None of the values below was calculated or measured; each is a machine-learned estimate of what the named method would yield. Some random noise has been added.

For reference, the ML-predicted DFT (r2SCAN) dopant segregation energy (best interface site relative to the semiconductor interior, negative if the interface is preferred) for Ti at an interstitial site at the plane of contact between Mo₃Ge and Ge(111) (remark: an idealized interface) is -2.4 eV.
Next is magnesium incorporated on the beryllium sublattice adjacent to copper at an interstitial site in wurtzite BeO (P63mc, no. 186), where ML-predicted hybrid DFT (HSE06) puts the binding energy (positive if they attract) (between neutral defects) at 1.1 eV.
ML-predicted DFT (r2SCAN) puts the relaxed work of separation (cost per unit area of detaching the film, with the impurity on the more favourable face) for Ag(111) on α-MoB-structured MoB(112) with 1/2 ML of N between them (remark: not checked against measurements) at about 0.8 J/m2.
With ML-predicted hybrid DFT (HSE06), the E_bind (energy cost of separating the pair) for neutral pair from neutral constituents for Ni(Si)-Cu(Ge) in zinc blende Si0.5Ge0.5 (compositionally ordered alloy) is 0.5 eV.
Our ML-predicted hybrid DFT (HSE06) estimate of the capture energy (drop in energy on adding one neutral interstitial to the neutral cluster) for one Li atom in an interstitial position held at a vacancy with one As on neighbouring lattice sites in diamond cubic Si is about 2.1 eV.
Within ML-predicted DFT (r2SCAN), the relaxed separation energy per unit area for the interface between Cr(110) and Zr-terminated orthorhombic perovskite-structured SrZrO₃(101) containing B at 0.17 monolayer coverage (remark: not checked against measurements) comes to about 1.6 J/m2.
For reference, the ML-predicted hybrid DFT (HSE06) pair binding energy (positive if bound) for neutral pair from neutral constituents for a nearest-neighbor Mg(Si)–O(Si) pair in silicon is 3.09 eV.
